Estimated by a model fitted to DFT

When S on O's site next to interstitial Co in wurtzite ZnO is calculated with surrogate HSE06 (remark: shallow levels aren't counted), the ε(+2/+1) referenced to the valence band edge is 1.33 eV.

When a vacant Si site beside Li on the Si site in orthorhombic Si2N2O is calculated with ML-predicted HSE06 (remark: shallow levels aren't counted), the +2/+1 charge-state transition energy above the VBM is 0.05 eV.

We ran estimated HSE06 on a complex of substitutional Hf on the Zr site and the Cl_O substitutional defect at nearest-neighbour separation in monoclinic ZrO2 (remark: shallow levels aren't counted) and found that its E(+3/+1) − E_VBM is 0.53 eV.

When a nearest-neighbor pair of a Cr_i interstitial and Hf replacing a Ga atom in wurtzite GaN (P63mc) is calculated with ML-HSE06 (remark: shallow levels aren't counted), the transition level above valence band (+2/+1) is 2.1 eV.

When Lu on Si's site next to a vacancy of Si in α-quartz SiO2 is calculated with ML-estimated HSE06 (remark: shallow levels aren't counted), the +1/0 thermodynamic level (from VBM) is 1.23 eV.

When substitutional As on the N sublattice next to a Sc atom occupying an Al site in w-AlN is calculated with ML-HSE06 (remark: shallow levels aren't counted), the location of ε(+3/+2) above the valence band edge is 0.55 eV.

We ran surrogate HSE06 on Te at a Si site paired with a Li_i interstitial in diamond cubic Si (Fd-3m) (remark: shallow levels aren't counted) and found that its energy of the +2/+1 transition above the valence band top is 0.34 eV.

When Se at a site normally held by O immediately neighbouring the As_O substitutional defect in bixbyite Y2O3 is calculated with surrogate HSE06 (remark: shallow levels aren't counted), the thermodynamic +7/+5 level above the valence band is 0.15 eV.

When the As-on-O substitution adjacent to substitutional Cd on the Ga site in beta-Ga2O3 (C2/m) is calculated with ML-HSE06 (remark: shallow levels aren't counted), the ε(+2/0) − E_V is 2.22 eV.

We ran estimated HSE06 on the Pd_Si-Fe_i complex in 4H-SiC (remark: shallow levels aren't counted) and found that its thermodynamic +1/0 level above the valence band is 0.86 eV.

When chlorine substituting for oxygen paired with interstitial sodium in sapphire (Al2O3) is calculated with ML-HSE06 (remark: shallow levels aren't counted), the (+2/0) level measured from the valence band maximum is 6.95 eV.

When substitutional Mn on the Hf sublattice next to substitutional S on the O sublattice in m-HfO2 is calculated with ML-HSE06 (remark: shallow levels aren't counted), the energy of the +1/-1 transition above the valence band top is 2.43 eV.

We ran surrogate HSE06 on Be substituting for Ti and the F_O substitutional defect on neighbouring sites in anatase (TiO2) (remark: shallow levels aren't counted) and found that its transition level above valence band (+2/+1) is 0.68 eV.

When a nearest-neighbor pair of scandium replacing a tin atom and indium at a tin site in litharge-type SnO is calculated with ML-estimated HSE06 (remark: shallow levels aren't counted), the energy of the 0/-2 transition above the valence band top is 0.51 eV.

We ran estimated HSE06 on carbon substituting for arsenic paired with a Mn_i interstitial in cubic GaAs (remark: shallow levels aren't counted) and found that its transition level above valence band (0/-1) is 1.25 eV.

When Ca on Si's site next to Ca on Si's site in β-Si3N4 is calculated with ML-estimated HSE06 (remark: shallow levels aren't counted), the ε(+1/0) above the valence band maximum is 0.31 eV.

When one La atom in place of a host Zr atom with one Ca atom in place of a host Zr atom as its nearest neighbour in HfZrO4 (Pc) (an ordered alloy) is calculated with surrogate HSE06 (remark: shallow levels aren't counted), the (0/-1) level measured from the valence band maximum is 0.96 eV.

We ran surrogate HSE06 on the 1NN complex of Ge substituting for Hf with Al on the Si sublattice in hafnon, HfSiO4 (remark: shallow levels aren't counted) and found that its -1/-3 level relative to the VBM is 5.28 eV.

We ran surrogate HSE06 on substitutional Ta on the In site immediately neighbouring the O_P substitutional defect in zinc-blende InP (remark: shallow levels aren't counted) and found that its +1/0 charge-state transition energy above the VBM is 1.29 eV.

We ran ML-estimated HSE06 on the Nb_Zn-H_i complex in crystalline InGaZnO4, with Ga and Zn ordered in rows (remark: shallow levels aren't counted) and found that its ε(+4/+3) above the valence band maximum is 1.88 eV.

When an interstitial H atom paired with the C_i defect at nearest-neighbour distance in zinc-blende GaP (F-43m) is calculated with surrogate HSE06 (remark: shallow levels aren't counted), the ε(+1/0) − E_V is 0.79 eV.

When a nearest-neighbor pair of a vacancy on the O site and W on the In site in bixbyite In2O3 is calculated with ML-predicted HSE06 (remark: shallow levels aren't counted), the E(+5/+3) − E_VBM is 1.75 eV.

We ran ML-estimated HSE06 on Al at a Sn site paired with a Si_Sn substitution in rutile SnO2 (P42/mnm) (remark: shallow levels aren't counted) and found that its 0/-1 charge-state transition energy above the VBM is 1.2 eV.

We ran ML-estimated HSE06 on Al replacing a C atom next to F on the C site in diamond (remark: shallow levels aren't counted) and found that its -1/-2 level, VBM-referenced is 4.38 eV.